Machine-learning estimates for possibly hypothetical materials (not simulated directly):

1. orthorhombic CsLa2CuTe4 in Cmcm: ML-r²SCAN estimated Eg 0.9 eV